Source of all values: a machine-learned model estimating the named method's output, not calculations or measurements. Some random noise has been added.

The estimated HSE06 number for the binding energy of the added interstitial of an extra Zr atom between lattice sites added to the TeV complex in Si (Fd-3m) (remark: all defects neutral) is about 2.8 eV.
The estimated HSE06 capture energy (drop in energy on adding one neutral interstitial to the neutral cluster) for the complex formed when a single Co interstitial joins a single Se2V defect in germanium is 2.68 eV.
The incremental interstitial binding energy that estimated HSE06 assigns to one Ru atom in an interstitial position added to a vacant site bordered by two Sn in substitutional positions in silicon (remark: all defects neutral) is about 2.29 eV.
With the estimated HSE06 functional, the pair binding energy for the 1NN complex of a single Li atom replacing Ge with Bi occupying one Ge site in germanium (remark: all defects neutral) works out to 1.8 eV.
Modelling the nearest-neighbour pair of substitutional Zr on the Si site and the Cr_i defect in SiGe with estimated HSE06, one finds that the binding energy (energy released when two neutral defects form a neutral pair) is about 1.2 eV.
With the estimated HSE06 functional, the defect-pair binding energy (all species neutral, positive for attraction) for Ta substituting for Si directly beside a single La atom replacing Si in Si works out to 3.89 eV.
Note that the estimated HSE06 pair stabilization energy (energy saved by combining two neutral defects into a neutral complex) for N at a site normally held by Ge directly beside W on the Ge sublattice in SiGe, ordered as zinc blende (the real alloy is random) is 1.9 eV.
Using estimated HSE06, we find that the binding energy (energy released when two neutral defects form a neutral pair) for substitutional Ti on the Si site directly beside the Mn interstitial in silicon is about 1.7 eV.
The incremental binding energy (separate cluster and interstitial minus the combined complex, all neutral) obtained with estimated HSE06 for Si (Fd-3m) containing an extra Cl atom between lattice sites attached to the dopant-decorated vacancy TeV is 3.9 eV.
Within estimated HSE06, the vacancy-dopant cluster binding energy (amount by which the neutral cluster lies below all its isolated neutral parts) for a vacant site bordered by three Se and one N in substitutional positions in Ge (Fd-3m) comes to 8.5 eV.
If estimated HSE06 is used for the defect in germanium made by adding vanadium at an interstitial site to a vacancy decorated with one As on adjacent substitutional sites (remark: all defects neutral), the resulting binding energy of the added interstitial is 3.15 eV.
Estimated neutral binding energy (referenced to the two isolated neutral defects, positive if pairing is favoured) for a single La atom replacing Ge with Zr occupying one Si site as its nearest neighbour in SiGe, ordered as zinc blende (the real alloy is random) (estimated HSE06): about 2.5 eV.
Applied to one Hf atom in an interstitial position bound to the vacancy-centred C3V cluster in Ge (Fd-3m) (remark: all defects neutral), estimated HSE06 gives the binding energy of the added interstitial as 6.4 eV.
Applied to one Li atom in an interstitial position and Na on the Ge sublattice side by side in Ge, estimated HSE06 gives the pair dissociation energy (energy needed to split the neutral pair into isolated neutral defects) as about 1.74 eV.
The estimated HSE06 binding energy for the Zn_i defect adjacent to Al at an interstitial site in SiGe, ordered as zinc blende (the real alloy is random) (remark: all defects neutral) is 0.7 eV.
The estimated HSE06 result for the pairing energy (isolated neutral defects minus neutral pair, positive if bound) of a defect pair in Ge with the Cl_i defect next to Mo substituting for Ge is about 1.1 eV.
As for a cluster of one Al substituted next to a vacancy in germanium after capturing the Hf interstitial, the interstitial binding energy (relative to the existing neutral cluster and a distant neutral interstitial, positive if bound) with estimated HSE06 comes out at 2.8 eV.
For a system consisting of a cluster of three Se and one Zn substituted next to a vacancy in germanium (remark: all defects neutral), the estimated HSE06 total vacancy-dopant binding energy is about 7.6 eV.
